# Properties predicted by machine learning for known or invented materials (not simulated directly)

ML-r²SCAN run on Sr2NiScPO3 (P-4m2) finished: F_vib including zero-point energy at 100 K = 46.4 meV/atom
ML-r²SCAN shifted to the HSE06 gap run on YZrAsO6 (P-31c) finished: direct-transition absorption onset at α = 10 × 10⁴ cm⁻¹ = 5.99 eV
ML-r²SCAN+U run on Ti3NiSb2(PO4)6 (P2_1/m, no. 11) finished: c-axis hole mass mh,c = 14.8 mₑ
ML-r²SCAN+rVV10 and r²SCAN run on HgZnS2 (Cm) finished: maximum energy harvesting figure of merit = 2.44 GPa
ML-r²SCAN with HSE06 band edges run on Sr2TaN3 (C2/c, no. 15), tantalum vacancy, at the chemical potential limit most favorable to the defect (remark: further charges may be stable) finished: formation energy (charge +2, Fermi level at VBM) = 0.94 eV
ML-r²SCAN+U run on CaMg14CuO16 (Pmmm) finished: density of states effective mass for electrons = 7.6 mₑ
ML-r²SCAN run on Li2PtSi3 (P6_3/mmc, no. 194) finished: net magnetic moment μ = 0.000 μB/atom
ML-r²SCAN run on Y5Sc3Fe2Co3Si5Ru2 (F-43m) finished: solar absorptance of an opaque sample = 47.0 %
ML-r²SCAN run on BaZn3Si4O12 (Im-3, no. 204), 300 K finished: phonon thermal conductivity for a grain size of 100 nm = 4.10 W m⁻¹ K⁻¹
ML-r²SCAN+rVV10 with HSE06 band edges run on Fm-3m Xe(110) on I4/mmm Ba2ZrO4(001) finished: CBO (Xe − Ba2ZrO4) = -0.88 eV
ML-r²SCAN run on Ta2Al6V3Ir10Au3 (I4/mmm, no. 139) finished: K = 210 GPa
ML-r²SCAN run on Sr4MgZn3 (Cmm2) finished: free-carrier plasma energy without interband screening = 3.39 eV